{"formula": "BaHgZn2Se4", "sg": "#121", "xc": "ML-DFT-r2SCAN", "electron density-of-states effective mass [m₀]": 0.158}
{"formula": "Tl3SnF5", "sg": "P212121", "xc": "ML-r2SCAN+rVV10", "electron density-of-states effective mass [m₀]": 1.85}
{"formula": "Sr3In2(VO4)4", "sg": "P21/c", "xc": "ML-DFT-r2SCAN", "electron density-of-states effective mass [m₀]": 11.6}
{"formula": "Y8Mn2Te7S7", "sg": "#12", "xc": "ML-r2SCAN+rVV10", "electron density-of-states effective mass [m₀]": 1.20}
{"formula": "Rb3CaMg2F9", "sg": "#164", "xc": "ML-DFT-r2SCAN", "electron density-of-states effective mass [m₀]": 0.50}
{"formula": "Cs3VO3S", "sg": "#11", "xc": "ML-DFT-r2SCAN", "electron density-of-states effective mass [m₀]": 6.9}
{"formula": "NiSn(BO3)2", "sg": "R-3", "xc": "ML-r2SCAN+U", "electron density-of-states effective mass [m₀]": 0.65}
{"formula": "Na5KO3", "sg": "#10", "xc": "ML-r2SCAN+rVV10", "electron density-of-states effective mass [m₀]": 0.39}
{"formula": "Cs2ReBr6", "sg": "#225", "xc": "ML-r2SCAN+rVV10", "electron density-of-states effective mass [m₀]": 2.44}
{"formula": "ThSiO4", "sg": "Fdd2", "xc": "ML-r2SCAN+rVV10", "electron density-of-states effective mass [m₀]": 12.9}
{"formula": "CsRbCdF4", "sg": "#107", "xc": "ML-r2SCAN+rVV10", "electron density-of-states effective mass [m₀]": 0.55}
{"formula": "AgPtAsS2", "sg": "#36", "xc": "ML-DFT-r2SCAN", "electron density-of-states effective mass [m₀]": 0.60}
{"formula": "K2NaSb", "sg": "#63", "xc": "ML-r2SCAN+rVV10", "electron density-of-states effective mass [m₀]": 0.169}
{"formula": "VAu2O2F11", "sg": "#2", "xc": "ML-r2SCAN+rVV10", "electron density-of-states effective mass [m₀]": 10.9}
{"formula": "Na2TlTaO4", "sg": "#121", "xc": "ML-r2SCAN+U", "electron density-of-states effective mass [m₀]": 1.56}
{"formula": "HfTi2Se6", "sg": "#12", "xc": "ML-DFT-r2SCAN", "electron density-of-states effective mass [m₀]": 1.54}
{"formula": "CH4AgClN2Se", "sg": "#61", "xc": "ML-r2SCAN+rVV10", "electron density-of-states effective mass [m₀]": 1.12}
{"formula": "AgIn(SeO3)2", "sg": "#62", "xc": "ML-DFT-r2SCAN", "electron density-of-states effective mass [m₀]": 0.74}
{"formula": "In2GeSe5", "sg": "#7", "xc": "ML-r2SCAN+rVV10", "electron density-of-states effective mass [m₀]": 0.226}
{"formula": "Ti12H20N12Rb2NiO18", "sg": "#2", "xc": "ML-r2SCAN+rVV10", "electron density-of-states effective mass [m₀]": 6.4}
{"formula": "BaSiBiNiO6", "sg": "P1", "xc": "ML-r2SCAN+U", "electron density-of-states effective mass [m₀]": 3.6}
{"formula": "Pb2CuO2F2", "sg": "#139", "xc": "ML-DFT-r2SCAN", "electron density-of-states effective mass [m₀]": 2.48}
{"formula": "Sn3O4", "sg": "#14", "xc": "ML-r2SCAN+rVV10", "electron density-of-states effective mass [m₀]": 0.89}
{"formula": "Ca2MoWO6", "sg": "P21/m", "xc": "ML-r2SCAN+U", "electron density-of-states effective mass [m₀]": 2.9}